Rough figures, taken from calculations and perturbed at random

Task: estimate the approximate HSE06 result for the Ti-on-Hf substitution directly beside C substituting for O in o-HfO2 (space group Pca21) (remark: the host may rearrange around C_O–Ti_Hf(+6); C_O–Ti_Hf(+6) may not be converged; the host may rearrange around C_O(+6); C_O(+6) may not be converged; the host may rearrange around Ti_Hf(+2)).
Answer: binding energy (Fermi level at the host's own trapped hole's level) 0.56 eV

Q: What does approximate HSE06 give for the nearest-neighbour configuration of one As atom in place of a host N atom and Fe occupying one Ga site in wurtzite GaN?
A: The transition level above valence band (+2/+1) is 0.07 eV.

Q: What does approximate HSE06 give for the Ge_Al-O_i complex in corundum (Al2O3)?
A: The -1/-3 level relative to the VBM is 5.78 eV.